Within ML-r2SCAN+rVV10 with HSE06 band edges, a film of ZnTe(110) [F$\bar{4}$3m] on SrP(10$\bar{1}$0) [P$\bar{6}$2m] is found to have a valence band offset (ZnTe relative to SrP) of -0.54 eV. Within ML-r2SCAN meta-GGA, hexagonal BaCu$_2$Mg (P6$_3$/mmc, No. 194) is found to have a bulk modulus B$_0$ of 38.7 GPa. Within ML-r2SCAN meta-GGA, a-Al$_2$O$_3$ with a crystalline Al$_3$Mo metal gate (remark: a learned potential made the glass; this method failed a lab check) is found to have a metal gate effective work function of 3.78 eV. a Ta$_2$C(01$\bar{1}$1) [P$\bar{3}$m1]/IrAs$_3$(100) [Im$\bar{3}$] Schottky contact was studied in ML-r2SCAN+rVV10 with HSE06 band edges (remark: this method failed a lab check), where its n-SBH equals 1.02 eV. Within ML-r2SCAN with hybrid band edges, the InP/a-B$_2$Hf$_2$O$_7$ interface (remark: a learned potential made the glass; this method failed a lab check) is found to have a conduction band offset (barrier for electrons) of 3.38 eV. triclinic C$_6$H$_2$ClAg$_2$N$_9$ (P1, No. 1) was studied in ML-r2SCAN+rVV10, where its hole effective mass equals 5.3 m_0. Within ML-r2SCAN with HSE06's shift, Hf$_{0.67}$Zr$_{0.19}$Sr$_{0.08}$Ti$_{0.06}$O$_{1.92}$ glass (remark: a learned potential made the glass; this method failed a lab check) is found to have an estimated optical band gap (Tauc) of 4.67 eV. a Zn$_{0.6875}$Cd$_{0.3125}$Se/Hg$_{0.1875}$Zn$_{0.5625}$Mg$_{0.25}$Se heterostructure (substrate: Zn$_{0.875}$Cd$_{0.125}$Se(001)) was studied in ML-HSE06 + SOC (remark: this method failed a lab check), where its valence band offset (Zn$_{0.6875}$Cd$_{0.3125}$Se relative to Hg$_{0.1875}$Zn$_{0.5625}$Mg$_{0.25}$Se) equals 0.05 eV. Within ML-r2SCAN meta-GGA, orthorhombic Ba$_7$La$_7$O$_{40}$Sb$_8$SrY (C222$_1$, No. 20) is found to have an estimated band-gap energy of 3.63 eV. Within ML-r2SCAN+rVV10, Ca2GaSbS5 (Cmc21) is found to have a shear modulus μ of 26.3 GPa. orthorhombic Ga$_2$Ti (Fddd, No. 70) was studied in ML-r2SCAN meta-GGA, where its average linear thermal expansion coefficient at 300 K equals 13.1 ppm/K. Within ML-r2SCAN meta-GGA, the (110) surface of Be4TeSe3 (Pmn21) is found to have an E$_{vac}$ − E$_{VBM}$ of 6.05 eV. TaO$_2$(100) [P4$_2$/mnm] deposited on TiSe(10$\bar{1}$0) [P6$_3$/mmc] was studied in ML-r2SCAN+rVV10 (remark: this method failed a lab check), where its work of separation equals 1.24 J/m^2. tetragonal InNi$_3$Te$_2$ (I4/mmm, No. 139) was studied in ML-r2SCAN meta-GGA, where its bulk modulus B$_0$ equals 71 GPa. Within ML-r2SCAN meta-GGA, a (0001) slab of hexagonal B$_4$WY (P6/mmm, No. 191) is found to have a vacuum work function of 3.34 eV. Rb2NaTiBr6 (C2/m) was studied in ML-r2SCAN+U+rVV10, where its effective mass of electrons equals 5.4 m_0. MnRuPt6 (C2/m) was studied in ML-r2SCAN meta-GGA, where its estimated band-gap energy equals 0.00 eV. Within ML-r2SCAN meta-GGA, a dilute Zr impurity in bcc tungsten is found to have a solution energy relative to the elemental solute of 0.12 eV. The (321) surface of Mn3Pd4Sn (Im-3m) was studied in ML-RPBE, where its RPBE-calculated oxygen adsorption energy ΔE_O* equals -0.10 eV. rhombohedral Na$_2$O$_8$S$_2$Sr (R$\bar{3}$m, No. 166) was studied in ML-r2SCAN meta-GGA, where its effective mass of electrons equals 0.50 m_0. CdHfSe3 (R-3) was studied in ML-r2SCAN+rVV10, where its formation energy from the elements equals -1.13 eV/atom. MoNbFeB4 (Imm2) was studied in ML-r2SCAN meta-GGA, where its bulk modulus B$_0$ equals 283 GPa. Within ML-r2SCAN meta-GGA, the (101) surface of TaIr (P4/nmm) is found to have a vacuum work function of 4.47 eV. Within ML-r2SCAN+U and HSE06, ZnV5(PO4)4 (C2/m) is found to have an electronic part of the relative permittivity (ε$_{el}$) of 3.31.